Estimates, from a fitted model

Columns: ML-estimated bulk modulus B [GPa]; ML-estimated room-temperature thermal conductivity [W/(m K)]; ML-estimated volume per atom [Å³]; ML-estimated enthalpy of formation ΔH_f [eV/atom]
PO2 25 5.0 13.5 -2.17
RuZr2C 170 18.2 15.8 -0.68
NdFeAsO0.9Br0.1 90 3.16 17.4 -1.87
Bi0.61Sb1.39S3 [Pnma] 33 0.83 24 -0.29
NiBO2Br 49 5.5 14.0 -1.69
ReRuCo0.4Pt0.6Fe 290 20.0 13.3 -0.07
Au2BaC4N4 20 1.78 19.8 0.04
Mn2Al2O5F10 29 2.81 12.2 -2.40
Ni8CuCe2 [P4/mmm] 140 23.7 13.8 -0.32
InHoGeO5 130 3.75 13.0 -2.62
Pt8Mo [I4/mmm] 270 25.5 15.0 -0.11
RuSbNiO6 190 9.3 10.7 -1.33
Fe6N2O18Sr3Zn 110 2.46 12.0 -1.88
Ca0.12Mn2.43Fe0.47Al1.48Si3B0.5O12 160 3.32 10.2 -2.88
Au2PbEr 100 22.4 21 -0.64
TlSi5 80 13.4 21 0.10
LiLa(CH2)2 43 2.93 10.2 -0.43
Ni3As [Cmcm] 170 15.0 11.7 -0.30
Sn2Cd2S7 54 1.27 22 -0.56
Cr2GeO4 130 3.61 11.1 -2.06
Y5S6 90 13.3 22 -2.35
ordered Sn0.5Ge0.5S2 19 2.55 25 -0.46
Ru(WO4)2 110 4.72 13.9 -1.85
BSiV2 200 40.8 11.4 -0.64